Neural-network predictions

formula, space group, functional, result
In2MgCaS5, P-1, ML-DFT-HSE06, estimated least direct gap with spin-orbit coupling 2.58 eV
Hf2VIn3, No. 166, ML-DFT-r2SCAN, largest atomic moment 2.19 μB